Surrogate-model predictions

compound, theory, remark, ideal work of separation (W_sep) [J/m²]
Pm-3m FeNi3 (100) on an I4/mcm Mo5Si3 (100) substrate, estimated r2SCAN+rVV10, -, 5.11
Immm V3B4 (110) on a P21/m Ta2Se3 (10-1) substrate, estimated r2SCAN+rVV10, -, 1.16
P-31c Ti3O (0001) on a Pm-3m YZn (110) substrate, estimated r2SCAN+rVV10, -, 3.15
Cmc21 SrBi2Ta2O9 (100) on a P42/nmc HfO2 (001) substrate, estimated r2SCAN+rVV10, -, 1.88
I4/mmm TiH2(101) on Pnma Sr2Si(001), estimated r2SCAN+rVV10, this method failed a lab check: work of separation, 1
I4/mcm Ir3Si(110) on P6322 Ni3N(0001), estimated r2SCAN+rVV10, -, 4.9
Fm-3m HoTe (100) on a P-3m1 Sm2O2Se (01-11) substrate, estimated r2SCAN+rVV10, this method failed a lab check: work of separation, 0.86
Fm-3m Pt (111) on an I4/mcm Ta2Si (101) substrate, estimated r2SCAN+rVV10, -, 5.59
P3121 IrGe4(0001) on P6/mmm LaCu2(0001), estimated r2SCAN+rVV10, -, 2.41
P4/mmm NbRu (110) on a Pm-3m TbHg (110) substrate, estimated r2SCAN+rVV10, -, 3.15
Pbcn Mo2C (111) on a Fdd2 Au2O3 (010) substrate, estimated r2SCAN+rVV10, this method failed a lab check: work of separation, 4.85
P-62m TaN (10-10) on a P-6m2 ZrTe (10-11) substrate, estimated r2SCAN+rVV10, -, 4.29
P63mc CdS (10-10) on a P63/m LaBr3 (10-10) substrate, estimated r2SCAN+rVV10, -, 0.26
I41md NbP (101) on a Pnma HfSi (001) substrate, estimated r2SCAN+rVV10, -, 2.79
I4/mmm K2MgH4 (001) on a R-3m TlBiS2 (01-12) substrate, estimated r2SCAN+rVV10, -, 0.26
C2/c BiO2 (100) on a R-3 MgTiO3 (01-12) substrate, estimated r2SCAN+rVV10, -, 1.15
Pm-3m MgPd (111) on a P63/mcm Hf5Ge3 (0001) substrate, estimated r2SCAN+rVV10, -, 3.85
P-62m TaN(10-10) on Fdd2 Sr3P4(110), estimated r2SCAN+rVV10, this method failed a lab check: work of separation, 2.65
Pm-3m MgAu (110) on a Fd-3m LaRh2 (110) substrate, estimated r2SCAN+rVV10, -, 2.52
Pm-3m BaNbO3 (110) on a Fm-3m LaS (100) substrate, estimated r2SCAN+rVV10, -, 1.11
Fddd RuGa2 (001) on a F-43m InP (111)A substrate, estimated r2SCAN+rVV10, -, 1.92
P4/mbm Hf3Si2 (110) on an I4/mcm Mo5Ge3 (101) substrate, estimated r2SCAN+rVV10, -, 4.54
Fm-3m Al (111) on a C2/m TaSb2 (10-1) substrate, estimated r2SCAN+rVV10, -, 1.03
P-3m1 PdTe2(0001) on P63/mmc MoSe2(0001), estimated r2SCAN+rVV10, this method failed a lab check: work of separation, 0.33
Fm-3m Co2FeGa (100) on a P4/mmm FePt (100) substrate, estimated r2SCAN+rVV10, -, 5.87
Cmcm InBr (110) on a F-43m AgI (110) substrate, estimated r2SCAN+rVV10, -, 0.39
Immm Ti3B4 (001) on a P-3m1 CaI2 (0001) substrate, estimated r2SCAN+rVV10, this method failed a lab check: work of separation, 0.3
Pnma MoGe2 (101) on a Pm-3n V3Sb (100) substrate, estimated r2SCAN+rVV10, -, 3.63
Fm-3m LaSb(100) on Pm-3m PrCd(111), estimated r2SCAN+rVV10, -, 1.32
Im-3m Li(110) on P42/mnm TaO2(110), estimated r2SCAN+rVV10, -, 1.76
P63/mmc PdTe (10-10) on a Pm-3m RuAl (111) substrate, estimated r2SCAN+rVV10, -, 3.04
Fm-3m Co2MnSi (110) on an I41/amd BaCu2O2 (001) substrate, estimated r2SCAN+rVV10, this method failed a lab check: work of separation, 1.57